Estimates, from a fitted model

# ML-estimated low-frequency dielectric constant; ML-estimated band gap [eV]
Ca3ScCoS6 (R-3c) is 14, 1.54
Ca3LaTa3O12 is 31, 4.57
Li2CS3 is 6.5, 3.91
Ba2Tb0.75Pr0.25NbCe0.018O6.04 is 43, 3.74
Ba3DyRhO6 is 16, 2.27
Ti2CoPb2O7 is 51, 2.41
Nd2SrO4 is 22, 4.87
Ba2TbNbCe0.0144Nd0.0036O6.04 is 41, 3.73
K2CaP4O12 is 5.7, 7.65
TiMnRu4Pb3O15 is 33, 0.87
Ca2ZnSi2Se7 is 11, 2.95
KBe2Bi3O7 is 24, 3.07
Ba2CdSi2O7 is 10, 5.14
Er4Sr2GeSe10 is 16, 1.97
CdTiSe3 (Pm-3m) is 48, 0.56
TaAsO5 is 13, 4.28